Estimates for ideal, clean interfaces

Formula & Method & Remark & Result \\
\hline
P63/mmc Cr2AlC(0001) on Pm-3m ThRh3(111) & ML-r2SCAN+rVV10 & - & separation work 4.93 J/m² \\
SiC(100) (F-43m) deposited on cubic CuI(100) & ML-r2SCAN+rVV10 & - & separation work 2.14 J/m² \\
ScB$_{12}$(111) deposited on MgSe(100) & ML-r2SCAN+rVV10 & this method failed a lab check: work of separation & separation work 0.9 J/m² \\
CoS$_2$(100) deposited on Sr$_2$Ru$_3$O$_{10}$(10-1) & ML-r2SCAN+rVV10 & - & separation work 1.01 J/m² \\
IrGe(101) deposited on hexagonal CdSe(10-10) & ML-r2SCAN+rVV10 & this method failed a lab check: work of separation & separation work 1.47 J/m² \\
YGe$_3$(010) deposited on SrRuO$_3$(010) & ML-r2SCAN+rVV10 & - & separation work 5.35 J/m² \\
In(001) deposited on CaS(100) & ML-r2SCAN+rVV10 & this method failed a lab check: work of separation & separation work 0.47 J/m² \\
Fm-3m Pb(100) on Fm-3m Li2S(110) & ML-r2SCAN+rVV10 & this method failed a lab check: work of separation & separation work 0.39 J/m² \\
Pm-3m Cu3Au(100) on P21/c Pd7Se2(10-1) & ML-r2SCAN+rVV10 & - & separation work 3.31 J/m² \\
HgIn(01-12) deposited on ScAlN$_2$(100) [wurtzite (11-20)] & ML-r2SCAN+rVV10 & this method failed a lab check: work of separation & separation work 1.16 J/m² \\
MoO$_3$(100) deposited on orthorhombic BaTiO$_3$(010) & ML-r2SCAN+rVV10 & - & separation work 0.43 J/m² \\
Hf$_5$Al$_3$N(0001) deposited on ZrTe$_5$(010) & ML-r2SCAN+rVV10 & - & separation work 1.67 J/m² \\
Mo$_3$B$_2$(201) deposited on SrBiO$_3$(010) & ML-r2SCAN+rVV10 & this method failed a lab check: work of separation & separation work 3.22 J/m² \\
ZrNi$_3$(0001) deposited on fcc Co(111) & ML-r2SCAN+rVV10 & - & separation work 4.09 J/m² \\
Re(0001) coating on MgF$_2$(100) (rutile structure) & ML-r2SCAN+rVV10 & this method failed a lab check: a work of adhesion's change between two substrates & ideal work of separation (W$_{sep}$) 0.46 J/m² \\
F-43m TiCoSb(110) on Cmm2 V2MoO8(010) & ML-r2SCAN+rVV10 & - & separation work 2.59 J/m² \\
Bi$_2$Te$_2$S(0001) deposited on WS$_2$(0001) & ML-r2SCAN+rVV10 & - & separation work 0.26 J/m² \\
Pnma PdGe(101) on Pa-3 PdAs2(100) & ML-r2SCAN+rVV10 & - & separation work 1.73 J/m² \\
MoP(0001) deposited on Zr$_3$Te(110) & ML-r2SCAN+rVV10 & - & separation work 4.89 J/m² \\
Bi$_4$Se$_3$(0001) deposited on TaC(100) & ML-r2SCAN+rVV10 & - & separation work 0.78 J/m² \\
MoC(10-10) deposited on CsH(100) & ML-r2SCAN+rVV10 & this method failed a lab check: work of separation & separation work 0.56 J/m² \\
Ir(100) deposited on Ta$_2$B(101) & ML-r2SCAN+rVV10 & - & separation work 6.26 J/m² \\
P-3m1 Ni2In3(01-11) on P4/mcc TaTe4(100) & ML-r2SCAN+rVV10 & - & separation work 0.96 J/m² \\
NiS(02-21) deposited on Au(110) & ML-r2SCAN+rVV10 & - & separation work 1.43 J/m² \\